Machine-learning estimates, not calculations

According to estimated r²SCAN+rVV10, NbGe₂(0001) with a NbAs(001) overlayer has a work of separation of 4.48 J/m².

At the estimated r²SCAN+rVV10 level, InGaAs₂(112) [zincblende (110)] with a GaAs(110) overlayer shows a work of separation of 1.61 J/m².

According to estimated r²SCAN+rVV10, Fm-3m Al(100) on R-3m NaInSe2(11-20) (remark: this method failed a lab check: work of separation) has a work of separation of 0.88 J/m².

At the estimated r²SCAN+rVV10 level, PbClF(001) with a TaN(11-20) [P-6m2] overlayer (remark: this method failed a lab check: work of separation) shows a work of separation of 1.18 J/m².